Machine-learning estimates, not calculations

polar orthorhombic HfO2, Lu-on-Hf substitution and the B_Hf substitutional defect on neighbouring sites
functional: surrogate HSE06
Fermi-level-dependent binding energy at mid-gap: 0.14 eV